Rough figures, taken from calculations and perturbed at random.

When a defect pair of a substitutional F impurity at the O site and a vacancy on the O sublattice in o-hafnium oxide (Pca2_1) is treated with approximate DFT (r2SCAN), the metastable (1−/2−) double acceptor level above the valence band is about 4.81 eV.
For the metastable (3+/2+) triple donor level above the valence band of a defect pair of a vacancy on the O sublattice and the H interstitial in B4 zinc oxide, approximate hybrid DFT (HSE06) yields 1.93 eV.
In the case of a defect pair of a substitutional S impurity at the O site and a vacancy on the O sublattice in α-quartz silica (remark: S_O–v_O(+2) has rearranged away from the named sites; S_O–v_O(+2) may not be converged), the metastable (2+/1+) double donor level above the valence band from approximate hybrid DFT (HSE06) is about 3.81 eV.
The approximate hybrid DFT (HSE06) number for the metastable (0/1−) acceptor level above the valence band of a defect pair of a substitutional Ge impurity at the Al site and the H interstitial in wurtzite aluminum nitride is about 5.13 eV.
As for a defect pair of a vacancy on the C sublattice and the H interstitial in 3C-silicon carbide (F-43m) (remark: the atom fills the vacancy), the metastable (3+/2+) triple donor level above the valence band with approximate hybrid DFT (HSE06) comes out at 1.15 eV.
Based on approximate hybrid DFT (HSE06), the metastable (0/1−) acceptor level above the valence band for Hf on Si's site next to interstitial Na in α-quartz SiO2 (P3221) (remark: the host may rearrange around Hf_Si–Na_i(-1)) is estimated at about 5.75 eV.
Within approximate DFT (r2SCAN), the metastable (1−/2−) double acceptor level above the valence band for N on O's site next to N on O's site in rhombohedral LaAlO3 (R-3c) comes to 1.4 eV.
In this work, the metastable (1+/0) donor level above the valence band for a defect pair of a substitutional Si impurity at the Al site and an O interstitial in α-alumina at the approximate DFT (r2SCAN) level is about 3.25 eV.
The approximate hybrid DFT (HSE06) data give the metastable (3+/2+) triple donor level above the valence band for S on O's site next to interstitial H in monoclinic HfO2 (P21/c) (remark: a level of S_O–H_i may be missing) as about 2.56 eV.
What does approximate hybrid DFT (HSE06) give for the metastable (1−/2−) double acceptor level above the valence band of a defect pair of a substitutional Mg impurity at the Al site and the H interstitial in w-aluminum nitride? about 3.2 eV.
The metastable (1−/2−) double acceptor level above the valence band that approximate DFT (r2SCAN) assigns to a defect pair of a substitutional Ga impurity at the Zr site and a substitutional La impurity at the Zr site in monoclinic zirconia (P2_1/c) is about 0.87 eV.
For a defect pair of a substitutional C impurity at the O site and a substitutional Mg impurity at the Hf site in HZO (Pc, an ordered alloy) (remark: the host may rearrange around C_O–Mg_Hf(+4); C_O–Mg_Hf(+4) may not be converged), we find the approximate DFT (r2SCAN) metastable (4+/3+) transition level above the valence band to be about 2.54 eV.
Evaluating the metastable (1+/0) donor level above the valence band for As on Te's site in zinc-blende CdTe (F-43m) (remark: the host may rearrange around As_Te(+1)) with approximate hybrid DFT (HSE06) gives 0.1 eV.
Approximate hybrid DFT (HSE06) | a defect pair of a substitutional B impurity at the Ga site and a substitutional F impurity at the N site in hexagonal gallium nitride | metastable (1+/0) donor level above the valence band | about 1.92 eV
In approximate DFT (r2SCAN), the metastable (2+/1+) double donor level above the valence band associated with C on Si's site next to a vacancy of N in beta-Si3N4 (P63/m) (remark: C_Si–v_N can rearrange into a lower defect) is about -0.10 eV.
For a defect pair of a substitutional O impurity at the N site and a substitutional O impurity at the N site in c-boron nitride, we find the approximate DFT (r2SCAN) metastable (2+/1+) double donor level above the valence band to be about 4.24 eV.
